Surrogate-model predictions

| compound | method | remark | ideal work of separation [J/m^2] |
|---|---|---|---|
| Fm-3m ZrB12(100) on I4/mcm Hf2Si(101) | estimated r2SCAN+rVV10 | - | 4.28 |
| Fm-3m TbAs(100) on Cmcm CrB(010) | estimated r2SCAN+rVV10 | - | 3.07 |
| KMnF3 (100) covered by AlP (100) | estimated r2SCAN+rVV10 | - | 1.57 |
| TiSi2 (111) [Fddd] covered by V2AlC (0001) | estimated r2SCAN+rVV10 | - | 4.03 |
| Pm-3m BaNbO3(100) on Pm-3m ThRh3(111) | estimated r2SCAN+rVV10 | - | 2.45 |
| Fd-3m SrPd2(111) on Fd-3m ZnAl2O4(111) | estimated r2SCAN+rVV10 | this method failed a lab check: work of separation | 3.03 |
| Fm-3m ThN(111) on Fd-3m LaMg2(110) | estimated r2SCAN+rVV10 | - | 2.32 |
| K3AuO (100) covered by TaB2 (10-11) | estimated r2SCAN+rVV10 | this method failed a lab check: work of separation | 0.77 |
| Pm-3m BaZrO3(110) on Fddd Ag2SeO4(011) | estimated r2SCAN+rVV10 | - | 1.48 |
| I4/mmm Bi2O2Te(101) on F-43m AlAs(111)A | estimated r2SCAN+rVV10 | - | 1.43 |
| tetragonal BaTiO3 (100) covered by Co2FeAl (110) | estimated r2SCAN+rVV10 | this method failed a lab check: work of separation | 1.64 |
| Ba2In2O5 (100) covered by InAs (100) | estimated r2SCAN+rVV10 | - | 2.75 |
| AgCuS (001) covered by PtSn2 (111) | estimated r2SCAN+rVV10 | this method failed a lab check: work of separation | 1.37 |
| I4/mmm In(110) on P-31m SrSb2O6(10-12) | estimated r2SCAN+rVV10 | this method failed a lab check: work of separation | 1.28 |
| Al (111) on a HfGeO4 (112) substrate | estimated r2SCAN+rVV10 | this method failed a lab check: a work of adhesion's change between two substrates | 2.03 |
| Cu (111) on a Pt-terminated PtCoO2 (0001) substrate | estimated r2SCAN+rVV10 | this method has passed no lab check, and failed one on pairs that react | 4.86 |
| TiIr3 (110) covered by TaRu (101) | estimated r2SCAN+rVV10 | - | 5.63 |
| ZnSe (111)B covered by BaMg2Sb2 (0001) | estimated r2SCAN+rVV10 | - | 1.16 |
| Mo(110) on YVO4(110) (zircon structure) | estimated r2SCAN+rVV10 | this method failed a lab check: a work of adhesion's change between two substrates | 1.72 |
| P21/c Pd7Se2(001) on Fd-3m La2Sn2O7(100) | estimated r2SCAN+rVV10 | this method failed a lab check: work of separation | 1.75 |
| CaPtO3 (001) covered by Au2O3 (110) | estimated r2SCAN+rVV10 | - | 1.93 |
| SrCl2 (111) covered by GaF3 (11-20) | estimated r2SCAN+rVV10 | - | 0.51 |
| Fm-3m ZrB12(110) on I-43m Pd16S7(110) | estimated r2SCAN+rVV10 | - | 3.24 |
| Pb (001) on a Li-terminated LiAlO2 (101) substrate | estimated r2SCAN+rVV10 | this method failed a lab check: a work of adhesion's change between two substrates | 0.35 |
| Pm-3m LiTl(110) on Pmc21 ScAlN2(110) [wurtzite (10-10)] | estimated r2SCAN+rVV10 | this method failed a lab check: work of separation | 1.68 |
| TaRu (101) covered by Hf2S (10-12) | estimated r2SCAN+rVV10 | - | 3.7 |
| R-3m As(0001) on Fm-3m La(111) | estimated r2SCAN+rVV10 | - | 1.72 |
| TiAl (110) covered by CuAl (10-1) | estimated r2SCAN+rVV10 | - | 3.13 |
| AlGaAs2 (001) [zincblende (100)] covered by Au (110) | estimated r2SCAN+rVV10 | this method failed a lab check: work of separation | 1.5 |
| InP (111)B covered by Ta2Ni (110) | estimated r2SCAN+rVV10 | this method failed a lab check: work of separation | 3.66 |
| F-43m ErAuSn(110) on P63mc BeO(11-20) | estimated r2SCAN+rVV10 | - | 0.87 |
| I4/mmm Pt2Si(100) on P4/mmm Ba2Nb5O9(001) | estimated r2SCAN+rVV10 | - | 1.69 |